OK so Re0.97W0.03 has an ML-estimated Debye θ of 397 kelvin.
OK so Mo5Si0.2B2.8 has an ML-estimated Debye θ of 551 kelvin.
OK so ZrNbMn has an ML-estimated Debye θ of 276 kelvin.
OK so trigonal BaPbCu2S2Se2 (P3221, trigonal) has an ML-estimated Debye θ of 226 kelvin.